# A fitted model's guesses for real and hypothetical materials (not simulated directly)

amorphous Ti58Si42 oxide by ML-r²SCAN (remark: a learned potential made the glass) => energy of formation -2.9 eV atom⁻¹
amorphous Al47Sc40Si13 oxide by ML-r²SCAN (remark: a learned potential made the glass) => energy of formation -3.3 eV atom⁻¹
amorphous Ga7Al3S90 by ML-r2SCAN+D3 (remark: a learned potential made the glass) => energy of formation -0.1 eV atom⁻¹
amorphous Y₀.₅La₀.₃₂Si₀.₁₈O₁.₅₉ by ML-r²SCAN (remark: a learned potential made the glass) => energy of formation -3.5 eV atom⁻¹
amorphous TaSiOxNy (Ta:Si = 75:25, O:N = 88:12) by ML-r²SCAN (remark: a learned potential made the glass) => energy of formation -2.7 eV atom⁻¹
amorphous Ga₁₄Si₁₄Te₇₂ by ML-r2SCAN+D3 (remark: a learned potential made the glass) => energy of formation -0.1 eV atom⁻¹
a-Si-Al-Sr-Y-O (cation ratio Si:Al:Sr:Y = 51:26:19:4) by ML-r²SCAN (remark: a learned potential made the glass) => energy of formation -3.1 eV atom⁻¹
amorphous Si65Ge6Se29 by ML-r2SCAN+D3 (remark: a learned potential made the glass) => energy of formation -0.3 eV atom⁻¹
amorphous Sr₀.₅₂Si₀.₂₅Y₀.₂₃O₁.₃₆₅ by ML-r²SCAN (remark: a learned potential made the glass) => energy of formation -3.3 eV atom⁻¹
amorphous Si₀.₆₄Sc₀.₃₆O₁.₈₂ by ML-r²SCAN (remark: a learned potential made the glass) => energy of formation -3.2 eV atom⁻¹
amorphous Ti56Si28Mg16 oxide by ML-r²SCAN (remark: a learned potential made the glass) => energy of formation -2.9 eV atom⁻¹
amorphous SiMgTaOxNy (Si:Mg:Ta = 48:34:18, O:N = 61:39) by ML-r²SCAN (remark: a learned potential made the glass) => energy of formation -2.2 eV atom⁻¹
amorphous Sb63Al33Sc4 oxide by ML-r²SCAN (remark: a learned potential made the glass) => energy of formation -2.2 eV atom⁻¹
amorphous Si₀.₆₆Al₀.₂₄Y₀.₁O₁.₈₃ by ML-r²SCAN (remark: a learned potential made the glass) => energy of formation -3.0 eV atom⁻¹
amorphous Ga₆Sb₁₉Se₆₃Si₁₂ by ML-r2SCAN+D3 (remark: a learned potential made the glass) => energy of formation -0.3 eV atom⁻¹
amorphous Ge₅₅Sb₂₂Te₂₃ by ML-r2SCAN+D3 (remark: a learned potential made the glass) => energy of formation 0.0 eV atom⁻¹
amorphous AlSiTaOxNy (Al:Si:Ta = 45:39:16, O:N = 61:39) by ML-r²SCAN (remark: a learned potential made the glass) => energy of formation -2.2 eV atom⁻¹
amorphous Sn20Te69Se11 by ML-r2SCAN+D3 (remark: a learned potential made the glass) => energy of formation 0.0 eV atom⁻¹
amorphous Si39Al31Sc17Y13 oxynitride with 26% N by ML-r²SCAN (remark: a learned potential made the glass) => energy of formation -2.7 eV atom⁻¹
amorphous Si₀.₆₃Al₀.₂₆Ti₀.₁₁O₁.₈₇ by ML-r²SCAN (remark: a learned potential made the glass) => energy of formation -3.0 eV atom⁻¹
amorphous Al50Si27Mg15Sc8 oxide by ML-r²SCAN (remark: a learned potential made the glass) => energy of formation -3.1 eV atom⁻¹
amorphous S₆₂Sb₂₂Si₆Te₁₀ by ML-r2SCAN+D3 (remark: a learned potential made the glass) => energy of formation -0.2 eV atom⁻¹
amorphous Ge₂₂S₁₃Te₆₅ by ML-r2SCAN+D3 (remark: a learned potential made the glass) => energy of formation 0.0 eV atom⁻¹
amorphous As₂₉Ge₁₄Se₅₇ by ML-r2SCAN+D3 (remark: a learned potential made the glass) => energy of formation -0.1 eV atom⁻¹
amorphous La₀.₆₁Si₀.₃₉O₁.₆₉₅ by ML-r²SCAN (remark: a learned potential made the glass) => energy of formation -3.4 eV atom⁻¹
amorphous Ga₃₃Sb₃₁Te₃₆ by ML-r2SCAN+D3 (remark: a learned potential made the glass) => energy of formation -0.2 eV atom⁻¹
amorphous Al₀.₅Sr₀.₃₆Si₀.₁₄O₁.₃₉ by ML-r²SCAN (remark: a learned potential made the glass) => energy of formation -3.2 eV atom⁻¹
amorphous Sb21Ge21S58 by ML-r2SCAN+D3 (remark: a learned potential made the glass) => energy of formation -0.2 eV atom⁻¹
amorphous SiMgOxNy (Si:Mg = 68:32, O:N = 72:28) by ML-r²SCAN (remark: a learned potential made the glass) => energy of formation -2.3 eV atom⁻¹
amorphous Sc76Ti13Si11 oxide by ML-r²SCAN (remark: a learned potential made the glass) => energy of formation -3.4 eV atom⁻¹
amorphous As₄₆S₂₈Te₂₆ by ML-r2SCAN+D3 (remark: a learned potential made the glass) => energy of formation 0.0 eV atom⁻¹
a-Si-La-O (cation ratio Si:La = 51:49) by ML-r²SCAN (remark: a learned potential made the glass) => energy of formation -3.4 eV atom⁻¹